Machine-learning estimates, not calculations

anatase TiO2 [I4_1/amd], Cr(i) migration, q=+1; ML-predicted DFT-r2SCAN; migration barrier: 0.88 eV
GaAs, N-for-As substitution adjacent to a Mn-for-Ga substitution; ML-estimated DFT-HSE06 (remark: shallow levels aren't counted); trap depth Ec − Et (0/−): 1 eV
CdTe, Cd-vacancy-assisted migration of Cd-site Nb, q=-1; ML-DFT-r2SCAN; migration barrier: 1.41 eV
Si, substitutional Zn dopant adjacent to a substitutional Pd dopant; surrogate DFT-HSE06; binding energy (Fermi level at the valence band maximum, energy released on pairing): 1.55 eV
m-ZrO2, Cr at an interstitial site adjacent to a Nb-for-Zr substitution; ML-DFT-HSE06 (remark: shallow levels aren't counted); trap depth Ec − Et (+/0): 1.33 eV
hexagonal La2O3, vanadium at an interstitial site adjacent to a C-for-La substitution; ML-DFT-HSE06; binding energy (neutral pair from neutral constituents, energy released on pairing): 3.59 eV
3C-SiC [F-43m], B on Si's site next to I on C's site; estimated DFT-HSE06; binding energy (B(Si)′ + I(C)^•• ⇌ (B(Si)-I(C))^•, energy released on pairing): 2.57 eV
bixbyite In2O3, Cl at an interstitial site adjacent to a Be-for-In substitution; ML-estimated DFT-HSE06; binding energy (neutral pair from neutral constituents, energy released on pairing): 2.72 eV
ordered Hf0.5Zr0.5O2 [Pc], Y-for-Zr substitution adjacent to a N-for-O substitution, atomically ordered alloy; ML-DFT-HSE06 (remark: shallow levels aren't counted); trap level Et − Ev (4+/3+): 1.25 eV
θ-Al2O3 [C2/m], As(i) migration, q=+3; ML-DFT-HSE06; migration barrier: 1.14 eV
InGaZnO4 [P2/m], Si on O's site next to Zr on Zn's site, an ordered alloy; ML-DFT-HSE06; binding energy (Si(O)^× + Zr(Zn)^•• ⇌ (Si(O)-Zr(Zn))^••, energy released on pairing): 0.35 eV
HfO2 [Pca2_1], N-for-O substitution adjacent to a Be-for-Hf substitution; ML-predicted DFT-HSE06 (remark: shallow levels aren't counted); trap level Et − Ev (0/−): 2.68 eV